Estimates for ideal, clean interfaces

When fcc Au(100) grown on rhombohedral NiS(02-21) is calculated with ML-estimated r2SCAN+rVV10, the work of separation is 1.41 J/m².

We ran ML-estimated r2SCAN+rVV10 on R-3m PtCoO2(0001) on F-43m NdPdBi(110) (remark: this method failed a lab check: work of separation) and found that its work of separation is 3.95 J/m².

We ran ML-estimated r2SCAN+rVV10 on hexagonal Co(0001) grown on hexagonal NbSi2(10-10) and found that its work of separation is 4.11 J/m².

When L12 VRh3(110) grown on rhombohedral GaF3(01-12) is calculated with ML-estimated r2SCAN+rVV10 (remark: this method failed a lab check: work of separation), the work of separation is 1.53 J/m².

We ran ML-estimated r2SCAN+rVV10 on hexagonal BaAgP(10-10) grown on ε-GaSe(0001) and found that its work of separation is 0.33 J/m².

We ran ML-estimated r2SCAN+rVV10 on tetragonal Cu2ZnGeS4(001) grown on rock-salt NdN(100) and found that its work of separation is 1.36 J/m².

We ran ML-estimated r2SCAN+rVV10 on tetragonal SrS2(112) grown on rocksaline MgMoN2(10-12) and found that its work of separation is 1.17 J/m².

We ran ML-estimated r2SCAN+rVV10 on Fm-3m AgCl(100) on Fm-3m PbSe(100) and found that its work of separation is 0.55 J/m².

We ran ML-estimated r2SCAN+rVV10 on hexagonal Co(0001) grown on C15 LuIr2(100) and found that its work of separation is 3.62 J/m².

When cubic TaN(100) grown on orthorhombic BaAg2(011) is calculated with ML-estimated r2SCAN+rVV10, the work of separation is 1.08 J/m².

When cubic NbO(100) grown on pyrochlore Gd2Sn2O7(110) is calculated with ML-estimated r2SCAN+rVV10 (remark: this method failed a lab check: work of separation), the work of separation is 1.89 J/m².

When I4/mcm Mo5Si3(110) on P63/m Nb3Se4(10-10) is calculated with ML-estimated r2SCAN+rVV10, the work of separation is 1.92 J/m².